# Values estimated by a neural network for materials that may not exist

At the ML-r2SCAN+rVV10 with HSE06 band edges level, Ta(110)/AlPO4(10−12) shows an electron barrier of 2.82 eV. At the ML-r2SCAN+rVV10 with HSE06 band edges level, Pd(111)/CdF2(111) shows an electron barrier of 1.06 eV. According to ML-r2SCAN+rVV10 with HSE06 band edges, Ni(001)/Li2O(111) has an electron barrier of 4.33 eV. At the ML-r2SCAN+rVV10 with HSE06 band edges level, Mg(0001)/KCl(001) shows an electron barrier of 2.51 eV. According to ML-r2SCAN+rVV10 with HSE06 band edges, Pt(111) on MgSiN2(100) (β-NaFeO2 structure) has an electron barrier of 3.65 eV. According to ML-r2SCAN+rVV10 with HSE06 band edges, In(101)/Pb-terminated PbTiO3(100) has an electron barrier of 1.08 eV. According to ML-r2SCAN+rVV10 with HSE06 band edges, Ag(111)/PbWO4(001) has an electron barrier of 1.20 eV. According to ML-r2SCAN+rVV10 with HSE06 band edges, Cr(110)/YAlO3(100) has an electron barrier of 2.74 eV.